Machine-learning estimates, not calculations

| Formula | Space group | System | Method | Remark | Result |
|---|---|---|---|---|---|
| Hf0.5Zr0.5O2 in hafnia's polar orthorhombic form, with Hf and Zr in alternate (001) planes | - | As-on-Zr substitution in the first coordination shell of Sc substituting for Hf | surrogate HSE06 | shallow levels aren't counted | +1/0 charge-state transition energy above the VBM 0.64 eV |
| alpha-quartz SiO2 | P3221 | Sn substituting for Si paired with a Sr atom occupying a Si site | estimated HSE06 | shallow levels aren't counted | 0/-1 level, VBM-referenced 2.8 eV |
| polar orthorhombic HfO2 | - | substitutional Zr on the Hf site in the first coordination shell of interstitial Na | estimated HSE06 | shallow levels aren't counted | transition level above valence band (0/-1) 5.69 eV |
| α-Al2O3 | - | B-on-Al substitution in the first coordination shell of the N_i defect | estimated HSE06 | shallow levels aren't counted | ε(-2/-3) − E_V 7.64 eV |